Neural-network predictions for real and hypothetical materials (not calculations).

[ML-r2SCAN+rVV10] amorphous aluminum phosphorus silicon boron oxide (Al0.32P0.3Si0.21B0.17O1.905) (remark: a learned potential made the glass): Young's modulus = 61 GPa
[ML-r2SCAN+rVV10] amorphous Mg41B4Te55 (remark: a learned potential made the glass): Young's modulus = 33 GPa
[ML-r2SCAN+rVV10] amorphous Nb-N (13 at.% N, balance Nb, ρ = 2.383 g/cm³) (remark: a learned potential made the glass): Young's modulus = 152 GPa
[ML-r2SCAN+rVV10] amorphous Hf-Ca-O (cation ratio Hf:Ca = 84:16) (remark: a learned potential made the glass): Young's modulus = 135 GPa
[ML-r2SCAN+rVV10] amorphous Y40Nb30La25Hf5 oxide (remark: a learned potential made the glass): Young's modulus = 97 GPa
[ML-r2SCAN+rVV10] amorphous Bi-doped In2O3 (13 cation % Bi) (remark: a learned potential made the glass): Young's modulus = 95 GPa
[ML-r2SCAN+rVV10] amorphous HfMgON (30.1 at.% Hf, 10.6 at.% Mg, 36.2 at.% O and 23.1 at.% N) (remark: a learned potential made the glass): Young's modulus = 155 GPa
[ML-r2SCAN+rVV10] amorphous Zr82Au15Ti3 oxide (remark: a learned potential made the glass): Young's modulus = 127 GPa